Estimated by a model fitted to DFT

Crystal  Symmetry  System  Theory  Result
fluorite CeO2  -  molybdenum on the cerium site paired with a Na_Ce substitution  estimated HSE06  binding energy for all-neutral constituents 4.1 eV
rutile TiO2  -  nearest-neighbour pair of F at an interstitial site and As occupying one Ti site  estimated HSE06  binding energy (positive if they attract) (between neutral defects) 2.27 eV
α-quartz SiO2  -  Sn at a Si site next to an extra, interstitial N atom  ML-HSE06  complex binding energy with E_F at the valence band's top 0.42 eV
zinc-blende GaAs  -  complex of a Na_Ga substitution and strontium on the gallium site  ML-HSE06  binding energy (attraction positive) for Na_Ga(0) + Sr_Ga(-1) → Na_Ga–Sr_Ga(-1) 0.52 eV
bixbyite In2O3  -  single S atom replacing O directly beside the Hf_In substitutional defect  ML-estimated HSE06  binding energy when E_F lies at the conduction band's bottom -0.27 eV
silicon  -  Cl_i-Na_i pair  ML-HSE06  E_B (neutral) 0.6 eV
argutite (GeO2)  -  Lu on the Ge sublattice adjacent to the Li-on-Ge substitution  estimated HSE06  charge-neutral pair binding energy 1.76 eV
4H-SiC  P63mc  nearest-neighbour pair of a single N interstitial and interstitial F  ML-estimated HSE06  binding energy for F_i(-1) + N_i(-1) → F_i–N_i(-2) 0.45 eV